Surrogate-model predictions

{"formula": "HfZrO4", "sg": "Pc", "case": "Ag on Zr's site next to Sc on Hf's site, an ordered alloy", "xc": "ML-HSE06", "binding energy Eb (isolated defects minus complex) for Ag_{Zr}^-2 + Sc_{Hf}^-1 -> (Ag_{Zr}–Sc_{Hf})^-3 [eV]": -0.11}
{"formula": "monoclinic ZrO2", "sg": "P2_1/c", "case": "titanium-molybdenum pair (TiZr–MoZr)", "xc": "estimated HSE06", "binding energy Eb (isolated defects minus complex) for neutral defects [eV]": 0.08}
{"formula": "2H-MoS2", "sg": "P63/mmc", "case": "Al on Mo's site next to Y on Mo's site", "xc": "estimated HSE06", "binding energy Eb (isolated defects minus complex) for neutral defects [eV]": 0.45}
{"formula": "B3 AlAs", "case": "carbon-silver pair (CAs–AgAl)", "xc": "estimated HSE06", "binding energy Eb (isolated defects minus complex) for Ag_{Al}^-2 + C_{As}^-1 -> (Ag_{Al}–C_{As})^-3 [eV]": -0.8}
{"formula": "zinc-blende GaP", "sg": "F-43m", "case": "strontium-rhenium pair (SrGa–ReGa)", "xc": "surrogate HSE06", "binding energy Eb (isolated defects minus complex) for Re_{Ga}^+2 + Sr_{Ga}^-1 -> (Re_{Ga}–Sr_{Ga})^+1 [eV]": 0.88}
{"formula": "β-Ga2O3", "sg": "C2/m", "case": "As on Ga's site next to Se on O's site", "xc": "ML-predicted HSE06", "binding energy Eb (isolated defects minus complex) for As_{Ga}^0 + Se_{O}^0 -> (As_{Ga}–Se_{O})^0 [eV]": 0.31}
{"formula": "wurtzite GaN", "sg": "P6_3mc", "case": "sodium-phosphorus pair (Na_{i}–P_{N})", "xc": "estimated HSE06", "binding energy Eb (isolated defects minus complex) for EF at the VBM [eV]": 0.06}
{"formula": "tungstenite (WS2)", "sg": "P6_3/mmc", "case": "zirconium-indium pair (ZrW–InW)", "xc": "ML-estimated HSE06", "binding energy Eb (isolated defects minus complex) for In_{W}^-2 + Zr_{W}^-2 -> (In_{W}–Zr_{W})^-4 [eV]": -1.81}
{"formula": "α-Al2O3", "case": "carbon-lithium pair (C_{i}–Li_{Al})", "xc": "ML-HSE06", "binding energy Eb (isolated defects minus complex) for Li_{Al}^-1 + C_{i}^+4 -> (Li_{Al}–C_{i})^+3 [eV]": 3.63}
{"formula": "alpha-quartz SiO2", "case": "vanadium interstitial complexed with the hydrogen interstitial", "xc": "estimated HSE06", "binding energy Eb (isolated defects minus complex) for neutral defects [eV]": 3.34}
{"formula": "rhombohedral LaAlO3", "sg": "R-3c", "case": "sulfur-arsenic pair (SO–AsLa)", "xc": "estimated HSE06", "binding energy Eb (isolated defects minus complex) for neutral defects [eV]": 1.28}
{"formula": "zinc-blende GaAs", "sg": "F-43m", "case": "cobalt-carbon pair (Co_{i}–C_{i})", "xc": "estimated HSE06", "binding energy Eb (isolated defects minus complex) for C_{i}^-1 + Co_{i}^+1 + e⁻ -> (C_{i}–Co_{i})^-1 [eV]": 0.98}